Approximate values: calculated results with some random noise added.

Note that the approximate r²SCAN with HSE06 band edges hole barrier for Zr in contact with AlGaN2(000-1) (remark: this method failed its lab check) is about 2.75 eV.
The entry for P63/mmc Hf(10-11)/P-43m Cu3NbSe4(110) (remark: this method failed a lab check: a barrier's change between two metals on one substrate) records the approximate r²SCAN+rVV10 with HSE06 band edges hole barrier as about 1.14 eV.
As for TiGe2 in contact with β-Ga2O3(100) (remark: this method failed its lab check), the hole barrier with approximate r²SCAN with HSE06 band edges comes out at 3.85 eV.
Applied to Ti2N in contact with AlN(000-1) (remark: this method failed its lab check), approximate r²SCAN with HSE06 band edges gives the hole barrier as about 3.29 eV.
The table lists the approximate r²SCAN with HSE06 band edges hole barrier for Pt3In in contact with ZnS(001) (remark: this method failed its lab check) as 1.68 eV.
Method: approximate r²SCAN+rVV10 with HSE06 band edges; property: hole barrier; structure: Pnma PtSi(011)/Pnma GeS(100) (remark: this method failed a lab check: a barrier's change between two metals on one substrate); value: 0.96 eV.
Approximate r²SCAN with HSE06 band edges hole barrier for ErSi on In2AsP(110) (remark: this method failed a lab check: a barrier's change between two contacts on one III–V crystal; this method failed a lab check: a barrier's change between two nitrides or other such compounds on Si or Ge; 4f levels left out): about 1.2 eV.
Here the hole barrier for Au3In in contact with Si(111) (remark: this method failed its lab check) is given by approximate r²SCAN with HSE06 band edges as about 0.28 eV.
Turning to amorphous Sr0.9Hf0.1O1.1 on Ge (remark: a learned potential made the glass; this method failed its lab check), the approximate r²SCAN with hybrid band edges hole barrier amounts to about 1.50 eV.
This section concerns a crystalline W electrode on a-Al2O3, interfacial oxygen 7 nm⁻² (remark: a learned potential made the glass; doubtful), whose hole barrier in approximate r²SCAN with HSE06 band edges is 3.0 eV.
For ZrSi2 in contact with Si(110), with interfacial Ca (remark: this method failed its lab check), we find the approximate r²SCAN with HSE06 band edges hole barrier to be 0.32 eV.
The approximate r²SCAN with HSE06 band edges result for the hole barrier of a Nb3Ba electrode on a-SiO2 (remark: a learned potential made the glass; doubtful) is about 6.25 eV.
Within the approximate r²SCAN with HSE06 band edges approximation, the hole barrier for PdCu3 in contact with ZnO(10-10) (remark: this method failed its lab check) takes the value about 1.78 eV.
